{"compound": "Sc2(SeO3)2(SeO4)", "space_group": "No. 14", "system": "N incorporated on the O sublattice", "method": "ML-HSE06", "remark": "further charges may be stable", "ε(+/0) − Ev [eV]": 1.8}
{"compound": "(010) ZrTaRh2 surface", "space_group": "No. 38", "method": "an ML model of the study of adsorption in HSE06 (starting from r2SCAN's structures)", "E_ads(N) from HSE06 [eV]": -1.7}
{"compound": "ScBaCu2Sb2", "space_group": "No. 164", "method": "ML-r2SCAN+rVV10", "E_f [eV atom⁻¹]": -0.7}
{"compound": "La3PdGe3", "space_group": "Imm2", "system": "(010) surface", "method": "ML-r2SCAN", "r²SCAN ΔE_ads(H) [eV]": -0.5}
{"compound": "crystalline Ca on an Al2O3 substrate", "method": "ML-r2SCAN", "remark": "a learned potential made the glass", "unrelaxed W_sep [J/m²]": 3.0}
{"compound": "Pu2Ag2PbO7", "space_group": "No. 59", "method": "ML-r2SCAN+U+rVV10", "remark": "without LO-TO splitting", "maximum zone-center phonon frequency (no LO-TO splitting) [cm^-1]": 652}
{"compound": "Rb2Hf9Te12", "space_group": "No. 4", "method": "ML-r2SCAN", "bulk modulus K [GPa]": 44}
{"compound": "AmMgH4", "space_group": "No. 36", "system": "H vacancy (v_{H}) diffusion, path: the easiest", "method": "ML-r2SCAN on a learned potential's paths", "migration energy ΔEm [eV]": 0.6}
{"compound": "cubic C(100) with a trigonal ZrTe2(0001) overlayer", "method": "ML-r2SCAN+rVV10 with HSE06 band edges", "remark": "this method failed a lab check", "Schottky barrier Φn [eV]": 3.9}
{"compound": "K4RbAgRhNO7", "space_group": "P1", "method": "ML-r2SCAN", "static dielectric constant κ": 8}
{"compound": "stack with a mixed oxide of cerium (50%) and titanium (50%) between amorphous SiO2 and amorphous HfO2", "method": "ML-r2SCAN", "remark": "a learned potential made the glass; this method failed a lab check; the HfO2 is largely crystalline", "threshold voltage shift [V]": -0.39}
{"compound": "La5Mg2", "space_group": "No. 12", "method": "ML-r2SCAN", "E_f [eV atom⁻¹]": 0.0}
{"compound": "Y2HfGe3Te8Pb2Se2", "space_group": "No. 160", "method": "ML-r2SCAN+rVV10", "electron effective mass [m_0]": 0.6}
{"compound": "LuNi3", "space_group": "No. 115", "system": "neutral missing Ni atom, nickel chemical potential at its upper limit", "method": "ML-r2SCAN", "formation energy [eV]": 0.8}
{"compound": "Cs2RbYbCl6", "space_group": "No. 225", "system": "Cl-on-Rb antisite defect", "method": "ML-HSE06", "remark": "further charges may be stable", "ε(+/0) − Ev [eV]": 1.1}
{"compound": "amorphous Si46Al41Ta13 oxide", "method": "an ML model of a learned potential", "mass density ρm [g/cc]": 3.1}
{"compound": "MgBi2O3(TeO3)", "space_group": "No. 146", "method": "ML-r2SCAN", "estimated band gap [eV]": 2.8}
{"compound": "Cd5Se4S", "space_group": "P3m1", "system": "at 300 K", "method": "ML-r2SCAN", "lattice thermal conductivity κ_pure of isotopically pure material [W/mK]": 5}
{"compound": "Pd(001) on N-terminated tungsten carbide-type TaN(0001)", "method": "ML-r2SCAN+rVV10", "remark": "this method failed a lab check", "work of separation (WoS) [J/m²]": 3.0}
{"compound": "SrCaMnHfO6", "space_group": "No. 216", "method": "ML-r2SCAN+U", "mh* [m_0]": 1.9}
{"compound": "6H-SiC(0001)/InBi interface", "method": "ML-r2SCAN", "interface energy [J/m²]": 1.8}
{"compound": "TaRu2P", "space_group": "No. 63", "method": "ML-r2SCAN", "modulus of rigidity (G) [GPa]": 115}
{"compound": "Ba3Ge4Se", "space_group": "No. 62", "system": "neutral missing Se atom, selenium chemical potential at its upper limit", "method": "ML-r2SCAN", "formation energy [eV]": 4.5}
{"compound": "ZrS3", "space_group": "No. 11", "system": "Mg incorporated on the S sublattice", "method": "ML-r2SCAN+rVV10 with HSE06 band edges", "remark": "further charges may be stable", "ε(+/0) − Ev [eV]": 1.5}
{"compound": "Al4AsP3", "space_group": "P-43m", "system": "neutral P vacancy, P-rich", "method": "ML-r2SCAN", "formation energy [eV]": 4.6}
{"compound": "amorphous SrO-doped SiO2 (17 mol% SrO)", "method": "ML-r2SCAN", "remark": "a learned potential made the glass", "estimated electronic gap counting tail states [eV]": 4.4}
{"compound": "bcc W", "system": "single magnesium impurity atom", "method": "ML-r2SCAN", "solution enthalpy referenced to the pure solute element [eV]": 1.3}
{"compound": "Al2S3", "space_group": "No. 9", "system": "Fe incorporated on the Al sublattice", "method": "ML-r2SCAN with HSE06 band edges", "remark": "further charges may be stable", "ε(0/−) − Ev [eV]": 1.7}
{"compound": "SrMnP2O7", "space_group": "No. 14", "method": "ML-r2SCAN+U and HSE06", "static dielectric constant κ": 8}
{"compound": "amorphous Hf₂₂Si₁₃.₂Mg₄.₈O₃₀N₃₀", "method": "ML-r2SCAN+rVV10", "remark": "a learned potential made the glass", "formation energy E_f [eV atom⁻¹]": -2.4}
{"compound": "B solute in W at 850 K", "method": "ML-r2SCAN", "grain-boundary segregation free energy ΔG_seg [eV]": -3.4}
{"compound": "Ge/In0.375Al0.25Ga0.375P on GaAs(001)", "method": "ML-HSE06+SOC", "remark": "this method failed a lab check", "conduction-band offset (In0.375Al0.25Ga0.375P minus Ge) [eV]": 0.2}